NaTlZnF6 [P-31c] by ML-hybrid DFT (HSE06) => high-frequency relative permittivity 2.21
non-crystalline GaGeAsSe (atomic ratio Ga:Ge:As:Se = 22:10:22:46) by ML-r2SCAN+rVV10 (remark: a learned potential made the glass) => modulus of elasticity 32.4 GPa
tetragonal Ba5PuTiB2O12 [P-42c], (116) surface plane by ML-DFT (r2SCAN) => E_surf 0.87 J/m2
V(110) on a corundum-type Ga2O3(0001) substrate by ML-r2SCAN+rVV10 with HSE06 band edges => n-type barrier height 0.53 eV
FeCo(110) [Pm-3m]/Y2MoO6(100) [C2/c] by ML-r2SCAN+rVV10 (remark: this method failed a lab check) => ideal work of separation (W_sep) 1.47 J/m2
tetragonal BaOs2Ir2B4 [P-4] by ML-DFT (r2SCAN) => modulus of rigidity 99 GPa
orthorhombic Tm3Nb2Co5Si3Ge2 [Imm2], (001) surface plane by ML-DFT (r2SCAN) => electron work function 2.86 eV
trigonal triniobium octaiodide [P-3m1] by ML-r2SCAN+rVV10 and HSE06 => static εr 8.7